Estimated by a model fitted to DFT

Within surrogate HSE06, the Si_Hf–Br_O pair in monoclinic hafnia [P21/c] is found to have a binding energy (positive if they attract) (Br_O(0) + Si_Hf(-2) → Br_O–Si_Hf(-2)) of 1.3 eV. Within ML-estimated HSE06, the C_i–Zr_Sn pair in rutile stannic oxide is found to have a binding energy (positive if they attract) (Zr_Sn(0) + C_i(+4) → Zr_Sn–C_i(+4)) of 0.62 eV. The Li_i–Sb_Zr pair in m-zirconium dioxide was studied in surrogate HSE06, where its binding energy (positive if they attract) (Sb_Zr(-1) + Li_i(+1) → Sb_Zr–Li_i(0)) equals 0.41 eV. F on O's site next to Fe on Ti's site in tetragonal SrTiO3 [I4/mcm] was studied in ML-estimated HSE06, where its binding energy (positive if they attract) (F_O(+1) + Fe_Ti(+1) + h⁺ → F_O–Fe_Ti(+3)) equals 0 eV. Within estimated HSE06, Be on Si's site next to interstitial Na in alpha-quartz SiO2 [P3221] is found to have a binding energy (positive if they attract) (Fermi level at mid-gap) of 2.87 eV. Zr on Ga's site next to interstitial H in wurtzite GaN [P63mc] was studied in ML-HSE06, where its binding energy (positive if they attract) (between neutral defects) equals 1.94 eV. Within surrogate HSE06, the Cu_i–Cu_i pair in sapphire (aluminum oxide) is found to have a binding energy (positive if they attract) (between neutral defects) of 2.69 eV. The Nb_Y–Hf_Y pair in bixbyite yttria was studied in estimated HSE06, where its binding energy (positive if they attract) (Hf_Y(+1) + Nb_Y(+2) → Hf_Y–Nb_Y(+3)) equals -0.29 eV. The Cr_i–Sn_In pair in IGZO [P2/m] (an ordered alloy) was studied in estimated HSE06, where its binding energy (positive if they attract) (Sn_In(+1) + Cr_i(+1) → Sn_In–Cr_i(+2)) equals -0.44 eV. Within ML-HSE06, the H_i–W_B pair in h-boron nitride is found to have a binding energy (positive if they attract) (W_B(0) + H_i(-1) → W_B–H_i(-1)) of 1.52 eV. N on Si's site next to interstitial Fe in 3C-SiC [F-43m] was studied in surrogate HSE06, where its binding energy (positive if they attract) (between neutral defects) equals 1.6 eV. The Sc_Si–N_Si pair in diamond cubic silicon [Fd-3m] was studied in ML-estimated HSE06, where its binding energy (positive if they attract) (N_Si(+1) + Sc_Si(-1) → N_Si–Sc_Si(0)) equals 2.02 eV.